Surrogate-model predictions

orthorhombic Cu2ZnSiS4 (010) on a cubic ZrO2 (111) substrate was studied in ML-r2SCAN+rVV10, where its ideal work of separation (W_sep) equals 0.74 J/m2.